Rough figures, taken from calculations and perturbed at random.

Note that the approximate DFT-HSE06 energy relative to the main interface site (in place of Si, in the second atomic layer of Si) for C in place of Ge or Si at the interface of Si0.75Ge0.25 on Si(110) (1.19×10¹⁴ per cm²) (remark: the alloy is an ordered stand-in) is 0.03 eV.
Here the lowest energy found relative to the nearest pair (charge +1, 4.41 Å apart) for a pair made of a substitutional silicon impurity at the germanium site and a substitutional fluorine impurity at the oxygen site in rutile germanium oxide is given by approximate DFT-r2SCAN as 0.0 eV.
Within approximate DFT-HSE06, the binding energy (positive if they attract) (Fermi level at the conduction band's bottom) for a pair made of an interstitial hydrogen atom and a substitutional silicon impurity at the gallium site in monoclinic gallia comes to -0.2 eV.
Turning to a PbI2/Sb2Te2Se van der Waals heterostructure (remark: this method failed a lab check: barrier for holes), the approximate r²SCAN+rVV10 with HSE06 band edges hole barrier from the lower sheet into the upper amounts to about 1.79 eV.
Approximate r²SCAN+rVV10 with HSE06 band edges predicts the valence offset (film less substrate) for a film of trigonal Si3N4(10-10) on orthorhombic YFeO3(001) to be about 1.5 eV.
For the transition level below conduction band (-1/-2) of a pair made of a vacancy on the boron sublattice and a substitutional beryllium impurity at the boron site in c-boron arsenide, approximate DFT-HSE06 yields about 1.09 eV.
Turning to a pair made of a substitutional tantalum impurity at the hafnium site and a substitutional silicon impurity at the hafnium site in polar orthorhombic hafnium dioxide (Pca2_1), the approximate DFT-HSE06 transition level above valence band (+1/-1) amounts to about 5.35 eV.
System: a pair made of an interstitial copper atom and a substitutional lutetium impurity at the hafnium site in baddeleyite-type hafnium dioxide; functional: approximate DFT-HSE06; binding energy (positive if they attract) (between neutral defects): about 4.8 eV.
This section concerns diffusion of interstitial iron in zircon-type ZrSiO4 (I4_1/amd, charge state 0, unpaired electrons: 2), whose upper bound on the migration barrier (in all three dimensions) in approximate DFT-r2SCAN is about 2.55 eV.
For La on Ca's site next to La on Ca's site in CaF2 (Fm-3m), the binding energy (positive if they attract) (between neutral defects) at the approximate DFT-HSE06 level of theory is 1.3 eV.
Note on migration of the Zn_Al–V_Al pair in θ-aluminium oxide (C2/m, charge state -4) (remark: The guest and the vacancy have formal charges of one sign, so they may repel, and be kept together only by the definition): upper bound on the migration barrier (within the (2 0 -1) plane) with approximate DFT-r2SCAN is about 3.0 eV.
Modelling a pair made of an interstitial oxygen atom and a silicon-on-carbon antisite in 4H-silicon carbide (P6_3mc) with approximate DFT-r2SCAN, one finds that the metastable transition level above valence band (+2/+1) is 1.4 eV.
Based on approximate r²SCAN+rVV10 with HSE06 band edges, the electron barrier from the lower sheet into the upper for a PtSeS/WSSe van der Waals heterostructure is estimated at about -1.4 eV.
Result for In for Si in plane 2 (site 1, with 4 Si as neighbours) at a contact of amorphous Ti0.33Si0.67 on Si, sample 2, approximate HSE06 with spin–orbit coupling level, shift of the electron barrier: about -0.09 eV.
For Bi in place of As or P at the interface of In0.5Ga0.5As on InP(001) (1.43×10¹⁴ per cm²), the segregation energy (from the interior of In0.5Ga0.5As) at the approximate DFT-HSE06 level of theory is about 0.01 eV.
For a system consisting of the Yb3Si5/CdZnTe2(001) metal-semiconductor junction (remark: this method failed a lab check: a barrier's change between two contacts on one III–V crystal; this method failed a lab check: a barrier's change between two nitrides or other such compounds on Si or Ge), the approximate r²SCAN with HSE06 band edges electron barrier is about 0.19 eV.
As for S-doped Ru at 650 K, the free energy of segregation to grain boundaries with approximate DFT-r2SCAN comes out at about -1.59 eV.
At the approximate HSE06 with spin–orbit coupling level, the shift of the electron barrier for substitutional In on Si site 4 (6 Ti and 2 Si neighbors) in the film of the amorphous Ti0.50Si0.50/Si contact (sample 15) is about -0.34 eV.
